Estimates, from a fitted model

# ML-estimated highest phonon frequency [cm^-1]; ML-estimated bulk modulus [GPa]; ML-estimated coefficient of linear thermal expansion [10⁻⁶ K⁻¹]
BaHgH16Br4O8 = 3091, 21.0, 26
C0.9Sn0.1 = 1429, 218, 4.8
Ca₂Ge₂MgO₇ = 843, 90, 9
TiRb₂F₆ = 636, 24.2, 27
InHf₃N₂ = 534, 197, 9
SrFe2N2 = 630, 109, 12
Cs2DyF5 = 441, 26.0, 26
K₂.₆Ag₀.₄ErSi₂O₇ = 1023, 76, 13
Li₂SeO₂Cl₄ = 891, 13.3, 33
TbCrAs4 = 282, 94, 12
Y₀.₄Al₀.₆H₁.₉₂ = 1693, 52, 14
Hf₀.₉Ga₀.₁N = 603, 260, 7.7
RbTl0.675Cs0.225Cl3 = 300, 13.3, 35
MnSi₂BrO₇ = 1059, 38.7, 11
Dy1.8Yb0.2O3 = 624, 151, 7.8
Ni7Te6N2O18 = 877, 79, 14
CdLi₆Br₈ = 229, 22.2, 48
Ni₂IrS₄ = 382, 105, 10
tetragonal Zr₂HgO₂ (I4̄2d) = 532, 130, 10
La₆SbSe₅ = 190, 71, 12
MgSeO₄ = 976, 62, 12
YH₃Se₃ = 2238, 24.4, 17
InRb₃O₃ = 527, 38.3, 21
Eu₀.₈₅Yb₀.₁₅I₃ = 159, 16.8, 24
monoclinic Nb₀.₀₆Ta₀.₉₄Fe₁.₂₃Te₃ (P2₁/m) = 259, 35.9, 17
ZrS₄Cl₆ = 547, 11.0, 29
P₁.₈₁Bi₀.₁₉O₃ = 1277, 22.0, 23
Sb2Se0.6O2.4 = 613, 30.4, 15
EuGe₆ = 251, 64, 14
SmTl₂.₉₆In₀.₀₄ = 123, 51, 21
rhombohedral YbCs₃S₃N₁₂ (R3c) = 1712, 19.9, 26
Mn0.2Zn0.8Fe2O4 = 667, 176, 7.9